Estimated by a model fitted to DFT

Calculations on half-Heusler ThNiSn(110) covered by orthorhombic Ag2GeS3(110) with estimated r2SCAN+rVV10 yield a work of separation of 1.99 J m⁻².